a-Si0.76La0.18Al0.06O1.166N0.476 by ML-r2SCAN+rVV10 (remark: a learned potential made the glass) -> Young's modulus 106 GPa
Au2TaSc in P-62m, (30-31) slab by ML-DFT (r2SCAN) -> work function 4.0 eV
B2Pd2Al in I4/mmm, (001) slab by ML-DFT (r2SCAN) -> adsorption energy of OH by r2SCAN -0.7 eV
Lu2Pb4O7 in P21 by ML-DFT (r2SCAN) -> mean electron effective mass 0.8 electron masses
LiCuSeO4F in C2/c by ML-hybrid DFT (HSE06) -> estimated band gap 4.4 eV
palladium diselenide in R3m by ML-r2SCAN+rVV10 -> mean linear thermal expansion at 300 K 10 ppm/K
YGa contact on ZnO (0001) by ML-DFT (r2SCAN) -> interface energy -4.8 J/m²
K2Mo2O7 in Pmn21, at 300 K by ML-DFT (r2SCAN) -> isotopically pure lattice thermal conductivity 0.9 W/(m K)
LaCu3S3 in R-3, S on Cu's site by ML-hybrid DFT (HSE06) (remark: further charges may be stable) -> transition level above valence band (0/-1) 0.5 eV
Al(111) on LaScO3(001) (orthorhombic perovskite structure) by ML-r2SCAN+rVV10 with HSE06 band edges -> electron barrier 1.7 eV
AlIn5Sr6 in Cmmm by ML-DFT (r2SCAN) -> plasma frequency 4.8 eV
SnAg2BaOS3 in P1 by ML-r2SCAN+rVV10 -> formation energy -1.1 eV per atom
HgCu2Ca4SrF16 in P-1 by ML-DFT (r2SCAN) -> formation energy -3.3 eV per atom
Zr4SrTe15As2 in Ibam by ML-r2SCAN+rVV10 -> formation energy -0.8 eV per atom
SnSc in Pm-3m by ML-DFT (r2SCAN) -> bulk modulus 74 GPa
AlInCu2Te4 in I-42m, V(Cu) by ML-r2SCAN+rVV10 with HSE06 band edges (remark: further charges may be stable) -> transition level above valence band (0/-1) 0.0 eV
GaIr6Rh in P4/mmm by ML-DFT (r2SCAN) -> shear modulus 164 GPa
Nb3In contact on ZnO (0001) by ML-DFT (r2SCAN) -> interface energy -1.7 J/m²
elemental selenium in P3121, N(Se), optimal growth conditions for forming the defect by ML-r2SCAN+rVV10 with HSE06 band edges (remark: further charges may be stable) -> formation energy with Fermi level in mid gap 3.4 eV
a-Si0.69La0.24Ca0.07O0.164N1.097 by ML-DFT (r2SCAN) (remark: a learned potential made the glass) -> static dielectric constant 14
Gd3Se4O12F in P63mc by ML-DFT (r2SCAN) -> mean electron effective mass 11 electron masses
barium yttrium oxide in C2/m, V(Ba) migration, ion charge: 2, path: the easiest by ML-HSE06 on a learned potential's paths -> migration barrier 0.8 eV
BaLi3P2 in C2/m, V(Ba)^{0}, under barium-rich conditions by ML-DFT (r2SCAN) -> formation energy 4.0 eV
La2Si3PdPb2O12 in P3221, (10-10) surface, from the bulk band edges by ML-hybrid DFT (HSE06) -> ionization potential 6.5 eV
In4Pt in P4/mmm by ML-DFT (r2SCAN) -> formation energy -0.3 eV per atom
Ba (110) bonded to MoSi2 (101) by ML-r2SCAN+rVV10 (remark: this method failed a lab check) -> work of separation 2.2 J/m²
B3 beryllium telluride, Ge(Te) by an ML model of the study of a defect (r2SCAN, against HSE06's band edges, with one trapped carrier's self-interaction removed) (remark: further charges may be stable) -> defect's formation energy in mid-gap, under the growth that favours it 2.1 eV
RhNbTa6 in P31m, V(Nb)^{0}, under niobium-rich conditions by ML-DFT (r2SCAN) -> formation energy 3.3 eV
TaHfGa2N5 in Pmm2, Co(Hf) by ML-r2SCAN with HSE06 band edges (remark: further charges may be stable) -> transition level above valence band (0/-1) 0.7 eV
amorphous SiO2/HfO2 with a mixed-oxide dipole layer (75% Eu, 25% Sc) by ML-DFT (r2SCAN) (remark: a learned potential made the glass; this method failed a lab check; the HfO2 is largely crystalline) -> threshold shift -0.35 V
La3Sb–amorphous HfO2 interface, with 4.5 O/nm² at the interface by ML-DFT (r2SCAN) (remark: a learned potential made the glass; this method failed a lab check) -> effective work function 3.3 eV
cubic Fe (111) on scheelite-type ZrGeO4 (001) by ML-r2SCAN+rVV10 with HSE06 band edges (remark: this method failed a lab check) -> electron barrier 1.3 eV